Surrogate-model predictions

Ti2GaC(0001)/Bi2GeTe4(0001) junction
functional: ML-r²SCAN+rVV10
remark: this method failed a lab check: work of separation
ideal work of separation (W_sep): 2.3 J/m²

Pm-3m Ti3InN(111) on Cmcm YGe3(001)
functional: ML-r²SCAN+rVV10
ideal work of separation (W_sep): 2.7 J/m²